Surrogate-model predictions

When a L12 ScRh3(100)/cubic Laves phase MgCu2(110) stack is calculated with ML-predicted r²SCAN+rVV10, the work of separation (WoS) is 3.98 J m⁻².
When a hexagonal V2AlC(10-10)/cubic PbSe(100) stack is calculated with ML-predicted r²SCAN+rVV10 (remark: this method failed a lab check: work of separation), the work of separation (WoS) is 1.03 J m⁻².
When an orthorhombic TiP2S6(110)/orthorhombic Ag3AsS4(110) stack is calculated with ML-predicted r²SCAN+rVV10, the work of separation (WoS) is 0.29 J m⁻².
When a cubic NaBr(100)/tetragonal ZnGa2Te4(100) stack is calculated with ML-predicted r²SCAN+rVV10, the work of separation (WoS) is 0.15 J m⁻².
When Pnma PtGe(011) on P4/mmm FePt(101) is calculated with ML-predicted r²SCAN+rVV10, the work of separation (WoS) is 2.43 J m⁻².
We ran ML-predicted r²SCAN+rVV10 on Ce(111) on a BaO-ended BaTiO3(001) (cubic perovskite type) substrate (remark: this method failed a lab check: a work of adhesion's change between two substrates) and found that its interfacial cleavage energy is 1.1 J m⁻².
We ran ML-predicted r²SCAN+rVV10 on an orthorhombic GeS(100)/defect chalcopyrite ZnAl2Te4(100) stack and found that its work of separation (WoS) is 0.22 J m⁻².
When Im-3m Ir3Ge7(110) on Im-3m Cr(100) is calculated with ML-predicted r²SCAN+rVV10, the work of separation (WoS) is 3.1 J m⁻².
When a cubic NbRuSb(100)/chalcopyrite-type CuPN2(101) stack is calculated with ML-predicted r²SCAN+rVV10, the work of separation (WoS) is 2.99 J m⁻².
We ran ML-predicted r²SCAN+rVV10 on Fd-3m Bi2Ru2O7(100) on Fm-3m Cu(100) and found that its work of separation (WoS) is 1.67 J m⁻².
When an ε-Ni3N(10-11)/hexagonal TaB2(10-11) stack is calculated with ML-predicted r²SCAN+rVV10, the work of separation (WoS) is 4.61 J m⁻².
We ran ML-predicted r²SCAN+rVV10 on an orthorhombic K2PtS2(001)/anosovite-type Ta3N5(001) stack and found that its work of separation (WoS) is 0.77 J m⁻².
We ran ML-predicted r²SCAN+rVV10 on a cubic LuPd(110)/hexagonal Co(10-11) stack and found that its work of separation (WoS) is 3.14 J m⁻².
We ran ML-predicted r²SCAN+rVV10 on P63/mmc Zn(10-10) on P42/mnm MoO2(100) and found that its work of separation (WoS) is 1.09 J m⁻².
We ran ML-predicted r²SCAN+rVV10 on an orthorhombic Ag3Sn(021)/orthorhombic BaAg2(112) stack and found that its work of separation (WoS) is 1.51 J m⁻².
We ran ML-predicted r²SCAN+rVV10 on a cubic Ca(100)/cubic GaAs(110) stack (remark: this method failed a lab check: work of separation) and found that its work of separation (WoS) is 1.79 J m⁻².
When Zn(0001) on a BaF2(110) (fluorite type) substrate is calculated with ML-predicted r²SCAN+rVV10 (remark: this method failed a lab check: a work of adhesion's change between two substrates), the interfacial cleavage energy is 0.41 J m⁻².
When P63/mmc Hf(0001) on P-3m1 PdTe2(0001) is calculated with ML-predicted r²SCAN+rVV10, the work of separation (WoS) is 2.58 J m⁻².
When a tetragonal Mo2B(101)/orthorhombic ScGe(001) stack is calculated with ML-predicted r²SCAN+rVV10, the work of separation (WoS) is 3.69 J m⁻².
When Cu(111) on a HfO2(001) (tetragonal zirconia structure) substrate is calculated with ML-predicted r²SCAN+rVV10 (remark: this method failed a lab check: a work of adhesion's change between two substrates), the interfacial cleavage energy is 0.85 J m⁻².
When P4/mmm TaRu(101) on R-3m CuAlO2(11-20) is calculated with ML-predicted r²SCAN+rVV10 (remark: this method failed a lab check: work of separation), the work of separation (WoS) is 2.53 J m⁻².
When In(101) on a MoN-ended MoN(11−20) (δ-MoN type) substrate is calculated with ML-predicted r²SCAN+rVV10 (remark: this method has passed no lab check, and failed one on pairs that react), the interfacial cleavage energy is 2.03 J m⁻².
We ran ML-predicted r²SCAN+rVV10 on R-3m PtCoO2(01-12) on Pm-3m TiIr3(100) and found that its work of separation (WoS) is 3.74 J m⁻².
We ran ML-predicted r²SCAN+rVV10 on a hexagonal YB2(11-20)/cubic Ba3SnO(110) stack and found that its work of separation (WoS) is 1.22 J m⁻².